Please note that all values here are machine-learned estimates of the indicated method's results, not actual calculations or measurements. Some random noise has been added.

Q: What is the ML-predicted r2SCAN dopant segregation energy (best interface site relative to the semiconductor interior, negative if the interface is preferred) for Y₃Si₅ (AlB2 type with ordered vacancies) on Ge(100) with Bi at a site normally held by Ge at the interface (remark: an idealized interface)? A: -1.74 eV.
Property: best-site segregation energy (interface minus semiconductor interior); system: W at an interstitial site at the interface of TiO₂ on Ge(100) (remark: an idealized interface; a learned potential made the glass); ML-predicted r2SCAN value: -3.0 eV.
System: Co at an interstitial site at an interface site in the Cu (fcc)/Ge(110) stack (remark: an idealized interface); functional: ML-predicted r2SCAN; interfacial dopant segregation energy: -1.25 eV.
ML-predicted r2SCAN puts the solute segregation energy (energy with the dopant at its preferred interface site less that with it in the semiconductor) for Ti₂Cu₃ on Si(100) with an interstitial B atom at the interface (remark: an idealized interface) at about -4.61 eV.
If ML-predicted r2SCAN is used for one H atom in an interstitial position at the plane of contact between Be₅Au and Si(100) (remark: an idealized interface), the resulting segregation energy (energy change on moving the dopant from inside the semiconductor to its most stable interface site) is -1.0 eV.
Result for interstitial H at the interface of SiGe(100) with an overlayer of VSi₂ (remark: an idealized interface), ML-predicted r2SCAN level, segregation energy per dopant atom: about -1.8 eV.
The short answer is that the ML-predicted r2SCAN interfacial segregation energy (energy at the preferred interface site, taking the semiconductor interior as zero) for one O atom in an interstitial position at the buried interface of PtIn₂ (relaxed from COD 9009697)-covered Si(100) (remark: an idealized interface) is about -0.39 eV.
For the W interstitial at an interface site in the Hf₅Ge₃ (Mn5Si3 type)/Ge(111) stack (remark: an idealized interface), we find the ML-predicted r2SCAN interfacial dopant segregation energy to be -3.9 eV.
[ML-predicted r2SCAN] The solute segregation energy (energy with the dopant at its preferred interface site less that with it in the semiconductor) for an interstitial B atom placed at the Rh (fcc)-on-Ge(110) interface (remark: an idealized interface) is -3.5 eV.
Estimated segregation energy per dopant atom for one B atom in an interstitial position at the interface between Nb₃Ge and Ge(110) (remark: an idealized interface) (ML-predicted r2SCAN): about -3.2 eV.
Checked the ML-predicted r2SCAN interface segregation energy (referenced to the dopant inside the semiconductor, negative if the best interface site attracts it) for the CuAl (relaxed from COD 9017528)/Si(110) interface with a substitutional C atom (remark: an idealized interface) and got -1.4 eV.
The short answer is that the ML-predicted r2SCAN interface segregation energy (referenced to the dopant inside the semiconductor, negative if the best interface site attracts it) for an extra Cu atom between lattice sites sitting between the Ag film and the SiGe(100) surface (remark: an idealized interface) is -1.1 eV.
Density functional theory with ML-predicted r2SCAN puts the segregation energy for Al on a host lattice site at the interface that Si(110) forms with Hf₂Cu (remark: an idealized interface) at -1.43 eV.
Within the ML-predicted r2SCAN approximation, the segregation energy (final minus initial energy as the dopant leaves the semiconductor interior for the best interface site) for the Nb_i defect located at the SiGe(100)/Mo boundary (remark: an idealized interface) takes the value about -2.6 eV.
Based on ML-predicted r2SCAN, the solute segregation energy (energy with the dopant at its preferred interface site less that with it in the semiconductor) for a single Mo interstitial at the interface between BaGe (relaxed from COD 2311050) and Si(100) (remark: an idealized interface) is estimated at -0.4 eV.
Density functional theory with ML-predicted r2SCAN puts the best-site segregation energy (interface minus semiconductor interior) for an interstitial Pd atom at the plane of contact between W and Si(110) (remark: an idealized interface) at -1.74 eV.
